Estimated by a model fitted to DFT

formula, method, remark, work of separation [J/m^2]
P-3m1 Sc2C(0001) on Fd-3m SrPd2(100), ML-predicted r²SCAN+rVV10, -, 2.81
Pnma Ru2Si (010)/Pa-3 PdAs2 (110), ML-predicted r²SCAN+rVV10, -, 2.62
P-62m Pd2Si (10-10)/F-43m BeSe (111)A, ML-predicted r²SCAN+rVV10, this method failed a lab check: work of separation, 1.21
I4/m Ti5Se4 (110)/I4/mmm K2HgO2 (001), ML-predicted r²SCAN+rVV10, this method failed a lab check: work of separation, 0.29
P63/mmc MnSb(10-10) on P63/mmc Zr(0001), ML-predicted r²SCAN+rVV10, -, 2.8
Pd (001) on a rutile-type MgF2 (100) substrate, ML-predicted r²SCAN+rVV10, this method failed a lab check: a work of adhesion's change between two substrates, 0.45
P6/mmm La10Si8O3 (10-10)/P4/nmm InBi (102), ML-predicted r²SCAN+rVV10, -, 1.66
P63/mmc Co(0001) on I-42d CuPN2(100), ML-predicted r²SCAN+rVV10, this method failed a lab check: work of separation, 2.68
P42/mnm IrO2 (110)/I4/mmm Ca4P2O (001), ML-predicted r²SCAN+rVV10, this method failed a lab check: work of separation, 1.68
Pbam Ca2SnO4(010) on P-3m1 CaCd2Sb2(10-11), ML-predicted r²SCAN+rVV10, -, 0.94
P6/mmm TaB2 (10-11)/R-3 MnTiO3 (0001), ML-predicted r²SCAN+rVV10, this method failed a lab check: work of separation, 1.31
F-43m AlAs(100) on Fd-3m ZnGa2O4(100), ML-predicted r²SCAN+rVV10, -, 3.13
Fd-3m LaMg2 (111)/P63/mmc Mg (10-10), ML-predicted r²SCAN+rVV10, -, 1.74
Fd-3m C (100)/Pca21 CoAsS (100), ML-predicted r²SCAN+rVV10, -, 3.52
Fm-3m Pd (110)/P-3m1 CaZn2As2 (10-11), ML-predicted r²SCAN+rVV10, this method failed a lab check: work of separation, 2.43
Pm-3m VTc(111) on Cmcm ScGe(001), ML-predicted r²SCAN+rVV10, -, 3.72
Pm-3m ZrRh3 (110)/Fm-3m LaMg3 (110), ML-predicted r²SCAN+rVV10, -, 3.87
Pm-3m YZn (100)/P63/mmc Sr (0001), ML-predicted r²SCAN+rVV10, -, 1.67
Pa-3 RuTe2 (110)/F-43m ZnS (110), ML-predicted r²SCAN+rVV10, -, 0.65
Pm-3m ErMg (110)/F-43m HfPdSn (100), ML-predicted r²SCAN+rVV10, this method failed a lab check: work of separation, 2.48
Fd-3m NdMg2 (110)/Pm-3m BaSnO3 (110), ML-predicted r²SCAN+rVV10, this method failed a lab check: work of separation, 3.33
P42/mnm CoGa3 (100)/Fm-3m CeO2 (111), ML-predicted r²SCAN+rVV10, this method failed a lab check: work of separation, 1.28
P63/mmc Ti(10-10) on C2/m In2Si2O7(110), ML-predicted r²SCAN+rVV10, this method failed a lab check: work of separation, 3.32
Pm-3m TiRe (110)/Cmcm Nb2B3 (010), ML-predicted r²SCAN+rVV10, -, 4.62
Fm-3m TiC(100) on P6/mmm LaZn5(11-21), ML-predicted r²SCAN+rVV10, -, 2.2
P42/mnm RuO2 (110)/Im-3m Cs (100), ML-predicted r²SCAN+rVV10, -, 1.86
P-4m2 CdZnTe2 (100) [zincblende (110)]/P213 FeSi (100), ML-predicted r²SCAN+rVV10, -, 1.18
F-43m GaN (100)/Fm-3m LaP (100), ML-predicted r²SCAN+rVV10, -, 3.27
Pm-3m YZn(110) on F-43m BP(110), ML-predicted r²SCAN+rVV10, this method failed a lab check: work of separation, 2.5
Pnma Ni2Si (001)/P42/mnm TaO2 (100), ML-predicted r²SCAN+rVV10, -, 1.98
Ca(001) on Ni2Si(210) (Co2Si structure), ML-predicted r²SCAN+rVV10, "this method has passed no lab check, and failed one on pairs that react", 2.31
Pbcn V2C (110)/Fm-3m Rb2SnCl6 (110), ML-predicted r²SCAN+rVV10, this method failed a lab check: work of separation, 1.84